compound, symmetry, system, functional, remark, result
Zr2Si5Pt3S8O12, No. 63, -, ML-r2SCAN+U+rVV10, without LO-TO splitting, highest optical phonon frequency at Γ 1127 cm⁻¹
"interface of CaZr0.25Ti0.75O3 with CaSnO3, coherently strained to (001)-oriented SrSn0.5Ti0.5O3", -, -, an ML model of a dielectric-dependent hybrid + SOC, this method failed a lab check, VBO (CaZr0.25Ti0.75O3 relative to CaSnO3) 0.72 eV
Cs4Bi2SeS, No. 215, -, ML-r2SCAN+rVV10, -, electron effective mass 0.47 m_0
Na5TaO5, C2/m, (010) surface, ML-r²SCAN, -, E_vac − E_VBM 4.01 eV
GeNbSnSe4, No. 82, -, ML-GW (G₀W₀@r2SCAN), -, estimated energy band gap 0.85 eV
"crystalline MoCrN2 deposited on a-HfO2, with 4.5 O/nm² at the interface", -, -, ML-r²SCAN, a learned potential made the glass; this method failed a lab check, "Φ_m,eff 5.16 eV"
"P21/c Ba3As14(011) on Pmc21 AlInN2(100) [wurtzite (11-20)], fit 2", -, -, ML-r2SCAN+rVV10, this method failed a lab check, work of separation (WoS) 0.78 J/m²
"interface of GaSb with In0.25Ga0.75Sb, coherently strained to (001)-oriented InP", -, -, ML-HSE06 + SOC, this method failed a lab check, CBO (In0.25Ga0.75Sb relative to GaSb) -0.18 eV
KAgCd2Te3(11-20), No. 194, -, ML-r2SCAN+rVV10, -, surface energy 0.36 J/m²
ThCd3Ag3PdC3S9, No. 2, -, ML-r2SCAN+rVV10, -, valence-band hole effective mass 1.70 m_0
NaAgS, Ccc2, -, ML-PBEsol, -, bulk modulus K 32.7 GPa
Zn0.125Cd0.4375Mg0.4375S/Al0.0625Ga0.9375As on InAs(001), -, -, ML-HSE06 + SOC, this method failed a lab check, VBO (Zn0.125Cd0.4375Mg0.4375S relative to Al0.0625Ga0.9375As) -1.71 eV